| compound | theory | remark | work of separation [J/m²] |
|---|---|---|---|
| Sr2In2O5 (100) [Ima2]/Ge2Sb2Te5 (0001) [P-3m1] | ML-r2SCAN+rVV10 | this method failed a lab check | 0.92 |